# ML estimates for materials that may not exist

Q: What does ML-r²SCAN give for Ca5Ag3 on a Si (001) substrate, with Sb segregated at the interface?
A: The interface energy is -0.4 J/m².

Q: What does ML-r²SCAN give for LaGa2 on a c-BN (110) substrate?
A: The interface energy is 3.2 J/m².

Task: estimate the ML-r²SCAN result for ZrPt3 on an InAlP2 (110) substrate.
Answer: interface energy 0.7 J/m²

Task: estimate the ML-r²SCAN result for ScPt3 on a CdTe (110) substrate.
Answer: interface energy 0.8 J/m²

Q: What does ML-r²SCAN give for Mg5Ga2 on an InGaP2 (001) substrate?
A: The interface energy is 0.0 J/m².

Q: What does ML-r²SCAN give for NbH2 on a c-BN (001) substrate?
A: The interface energy is 3.3 J/m².

Q: What does ML-r²SCAN give for Sc on Ge(111)?
A: The interface energy is -3.3 J/m².

Q: What does ML-r²SCAN give for HfMo2 on a Ge (110) substrate?
A: The interface energy is 0.4 J/m².

Q: What does ML-r²SCAN give for Li on GaN(10-10)?
A: The interface energy is -0.1 J/m².

Task: estimate the ML-r²SCAN result for Nb5Si3 on a 6H-SiC (0001) substrate.
Answer: interface energy 2.5 J/m²

Q: What does ML-r²SCAN give for LaSn3 on a GaP (001) substrate?
A: The interface energy is 0.3 J/m².

Task: estimate the ML-r²SCAN result for LaS on an AlGaAs2 (110) substrate.
Answer: interface energy 0.5 J/m²

Task: estimate the ML-r²SCAN result for Nb4N5 on an InGaP2 (110) substrate.
Answer: interface energy 1.6 J/m²

Task: estimate the ML-r²SCAN result for NbNi3 on ZnTe(001).
Answer: interface energy 1.2 J/m²

Q: What does ML-r²SCAN give for Lu on a 6H-SiC (000-1) substrate?
A: The interface energy is 0.6 J/m².

Q: What does ML-r²SCAN give for YB12 on a Si (111) substrate?
A: The interface energy is 1.4 J/m².